Approximate values from a learned model for materials that may not exist

compound & space group & case & method & remark & result \\
\hline
trigonal Te (10$\bar{1}$0) grown on tetragonal FeGa$_3$ (101) & - & - & ML-r2SCAN+rVV10 & this method failed a lab check & work of separation W$_{sep}$ 1.5 J m-2 \\
SrTiIr$_{14}$W$_7$O$_{44}$ & R3, no. 146 & - & ML-r2SCAN+U & - & shear modulus G 83 GPa \\
fcc Ag (110)/monoclinic Ca$_3$V$_2$O$_8$ (201) stack & - & - & ML-r2SCAN+rVV10 with HSE06 band edges & this method failed a lab check & E$_c$ − E$_F$ at the interface 0.9 eV \\
amorphous Co50Al37P13 oxide & - & - & ML-r2SCAN+rVV10 & a learned potential made the glass & ρ 4.0 g/cc \\
BaV$_2$IrO$_8$ & P2$_1$/c, no. 14 & La atom occupying a Ba lattice site (La$_{\mathrm{Ba}}$), in the growth that favours it most & ML-r2SCAN with HSE06 band edges & further charges may be stable & formation energy with the Fermi level at midgap 0.5 eV \\
Hf$_2$Cu$_2$Ga$_3$ & I4/mmm, no. 139 & - & ML-DFT (r2SCAN) & - & compression modulus 133 GPa \\
MgPd on amorphous Al2O3 & - & - & ML-DFT (r2SCAN) & a learned potential made the glass & W$_{sep}$ (unrelaxed) 1.6 J m-2 \\
cubic NiMnSb (111)/cubic BP (110) stack & - & - & ML-r2SCAN+rVV10 with HSE06 band edges & this method failed a lab check & E$_c$ − E$_F$ at the interface 1.3 eV \\
YAsO3 & R-3m & - & ML-hybrid DFT (HSE06) & - & predicted energy band gap 5.1 eV \\
ordered Mg$_{0.2}$Zn$_{0.8}$Se & I$\bar{4}$, no. 82 & - & ML-r2SCAN and r2SCAN+rVV10 & - & static dielectric constant ε$_0$ 9 \\
monoclinic La$_2$Si$_2$O$_7$ (011) grown on rock-salt LiI (100) & - & - & ML-r2SCAN+rVV10 & this method failed a lab check & work of separation W$_{sep}$ 0.8 J m-2 \\
orthorhombic Cu$_2$SnTe$_3$ (010) grown on X$_1$-La$_2$SiO$_5$ (010) & - & - & ML-r2SCAN+rVV10 & this method failed a lab check & work of separation W$_{sep}$ 0.5 J m-2 \\
Ti$_3$MgN$_2$(10$\bar{1}$0) slab & P6$_3$/mmc, no. 194 & - & ML-RPBE & - & nitrogen adsorption energy calculated with the RPBE functional -2.0 eV \\
Na$_9$Dy$_2$H$_{10}$I$_5$ & P$\bar{4}$2m, no. 111 & - & ML-DFT (r2SCAN) & - & optical permittivity ε$_{opt}$ 3.5 \\
Cs$_2$WO$_2$(OH)$_2$·4H$_2$O & P$\bar{1}$, no. 2 & Nb atom occupying a W lattice site (Nb$_{\mathrm{W}}$), in the growth that favours it most & ML-r2SCAN+rVV10 with HSE06 band edges & further charges may be stable & formation energy with the Fermi level at midgap 1.2 eV \\
BaIrTeO$_6$ & P312, no. 149 & Ir on the Ba site (Ir$_{\mathrm{Ba}}$) & ML-r2SCAN with HSE06 band edges & further charges may be stable & trap level E$_t$ − E$_v$ (0/-) 1.6 eV \\
tetragonal MoO$_2$ (001)/orthorhombic CaSO$_4$ (010) stack & - & - & ML-r2SCAN+rVV10 with HSE06 band edges & this method failed a lab check & E$_c$ − E$_F$ at the interface 3.8 eV \\
Hf & P6$_3$/mmc, no. 194 & dilute-limit Mg incorporation & ML-DFT (r2SCAN) & - & enthalpy of solution from the pure element 0.4 eV \\
tetragonal BaCu$_2$O$_2$ (101)/ε-GaSe (0001) interface & - & - & ML-r2SCAN+rVV10 with HSE06 band edges & - & VBO (BaCu$_2$O$_2$ − GaSe) 0.8 eV \\
Fr$_3$BiO$_4$ & P$\bar{1}$, no. 2 & - & ML-hybrid DFT (HSE06) & - & predicted energy band gap 2.6 eV \\
amorphous Ge$_{48}$Si$_7$Se$_{45}$ & - & - & ML-r2SCAN+rVV10 & a learned potential made the glass & formation energy -0.1 eV/atom \\
Sr2CaAs2 & Immm & (011) surface & ML-DFT (r2SCAN) & - & ionisation energy 3.3 eV \\
CdSiP2 & I-42d & Cd migration by the vacancy mechanism, charge: 2, path: the easiest & ML-HSE06 on a learned potential's paths & - & diffusion energy barrier 0.7 eV \\
CaGa$_2$As$_2$ & Cc, no. 9 & - & ML-DD-r2SCANH with spin-orbit coupling & - & predicted energy band gap 1.0 eV \\
amorphous Ge$_{19}$Si$_{28}$Se$_{33}$Te$_{20}$ & - & - & an ML model of a learned potential & - & ρ 4.0 g/cc \\
cubic MgPd (100)/tetragonal BiOF (001) stack & - & - & ML-r2SCAN+rVV10 with HSE06 band edges & this method failed a lab check & E$_c$ − E$_F$ at the interface 0.3 eV \\
Cs$_4$Be$_3$Zn$_3$Ge$_2$Se$_{12}$ & C2, no. 5 & - & ML-DFT (r2SCAN) & - & directionally averaged lattice thermal conductivity κ$_l$ at 300 K for a monoisotopic composition (Peierls–Boltzmann equation, r2SCAN) 0.8 W/mK \\
film of Y (0001) on Ca-terminated CaZrO$_3$ (010) (orthorhombic perovskite structure) & - & - & ML-r2SCAN+rVV10 with HSE06 band edges & - & E$_c$ − E$_F$ at the interface 0.7 eV \\
Pr(NH$_2$SO$_3$)$_3$·2H$_2$O & P$\bar{1}$, no. 2 & - & ML-hybrid DFT (HSE06) & 4f levels left out & predicted energy band gap 7.5 eV \\
GaB$_2$P$_2$H(11$\bar{2}$0) slab & P3m1, no. 156 & - & ML-DFT (r2SCAN) & - & ionisation energy 5.2 eV \\
Hf$_2$Co$_7$Al$_2$B$_8$(001) slab & Imm2, no. 44 & - & ML-DFT (r2SCAN) & - & γ$_{surf}$ 2.4 J m-2 \\
ScCo2C & P6222 & - & ML-DFT (r2SCAN) & - & ΔH$_f$ -0.2 eV/atom \\